Learned estimates of DFT results for known or invented materials (not first-principles results)

Compound	Symmetry	Case	Theory	Result
Ga$_{3}$AsTe$_{3}$	Cm, no. 8	-	ML-r2SCAN+rVV10	phonon free energy F$_{ph}$(1000 K) -457 meV atom⁻¹
Zr3W2Cu	P4/mmm	-	ML-r²SCAN	solar absorptance α$_{s}$ (opaque) 37 %
TlRb$_{2}$F$_{5}$	P1, no. 1	-	ML-r2SCAN shifted to the HSE06 gap	n at 589 nm 1.5
AlLi$_{3}$Cs$_{2}$O$_{4}$	Ibam, no. 72	-	ML-r²SCAN	electron Fröhlich coupling constant 3.4
BGaOSe2	Pca21	(100) surface, from the bulk band edges	ML-HSE06	conduction band minimum below the vacuum level 3.4 eV
Au$_{8}$CuZn$_{3}$AlCa	Pm, no. 6	-	ML-r2SCAN+rVV10	product of bulk resistivity and mean free path (ρ$_{0λ}$) along the optimal axis 12 ×10⁻¹⁶ Ω m²
Cs3MoF6	Immm	-	ML-HSE06	electronic polarisability 16 Å³ per formula unit
AlAgCu$_{2}$Y$_{4}$	R$\bar{3}$m, no. 166	-	ML-r²SCAN	interband contribution to ε$_{2}$ at 1.5 eV 13